Estimates for ideal, clean interfaces

According to ML-predicted r2SCAN+rVV10, orthorhombic IrGe(011)/D03 Fe3Al(100) has a work of separation of 3.8 J/m².

According to ML-predicted r2SCAN+rVV10, rhombohedral Ti2O3(01-12)/cubic ZrO2(110) (remark: this method failed a lab check: work of separation) has a work of separation of 2.2 J/m².

According to ML-predicted r2SCAN+rVV10, Fm-3m ThN(100) on Im-3m W(110) has a work of separation of 2.8 J/m².

At the ML-predicted r2SCAN+rVV10 level, zinc-blende ZnTe(100)/trigonal Rb2PtC2(10-10) shows a work of separation of 0.4 J/m².

According to ML-predicted r2SCAN+rVV10, the K(110)/CuAl2-type Ta2Si(101) interface (remark: this method has passed no lab check, and failed one on pairs that react) has a work of separation of 1 J/m².

According to ML-predicted r2SCAN+rVV10, B2 TiRe(100)/orthorhombic Cu3Ge(100) has a work of separation of 3.8 J/m².

According to ML-predicted r2SCAN+rVV10, CrB-type NiB(010)/MoSi2-type OsAl2(001) (remark: this method failed a lab check: work of separation) has a work of separation of 2.8 J/m².

At the ML-predicted r2SCAN+rVV10 level, rock-salt NaH(100)/rhombohedral CaGa2As2(11-20) shows a work of separation of 0.5 J/m².

At the ML-predicted r2SCAN+rVV10 level, tetragonal Ta2B(001)/orthorhombic SrSnO3(010) (remark: this method failed a lab check: work of separation) shows a work of separation of 4.1 J/m².

According to ML-predicted r2SCAN+rVV10, orthorhombic Cu3Sn(100)/rhombohedral Pt2Te3(0001) has a work of separation of 0.7 J/m².

At the ML-predicted r2SCAN+rVV10 level, tetragonal HfH2(101)/trigonal Co2AlSi2(11-20) shows a work of separation of 2.5 J/m².

At the ML-predicted r2SCAN+rVV10 level, cubic Pd3Sn(100)/hexagonal Zr5Al3C(10-10) shows a work of separation of 4.6 J/m².